Surrogate-model predictions

In(101) (I4/mmm)/TiCoSb(110) (F4̄3m) interface | ML-predicted r2SCAN+rVV10 (remark: this method failed a lab check: work of separation) | work of separation W_sep: 1.76 J/m^2
Al(111) on NaF(001) (rock salt structure) | ML-predicted r2SCAN+rVV10 (remark: this method failed a lab check: a work of adhesion's change between two substrates) | work of separation W_sep: 0.32 J/m^2
Ni₂In₃(101̄0) (P3̄m1)/Ti₂O(0001) (P3̄m1) interface | ML-predicted r2SCAN+rVV10 | work of separation W_sep: 3.9 J/m^2
P63/mmc Ti(10-11) on Im-3m Ra(110) | ML-predicted r2SCAN+rVV10 | work of separation W_sep: 1.49 J/m^2